Approximate values from a learned model for known or invented materials (not simulated directly):

formula  method  remark  unrelaxed Wad [J m-2]
largely disordered CaZr/a-ZrO₂ stack  ML-DFT (r2SCAN)  a learned potential made the glass  4.29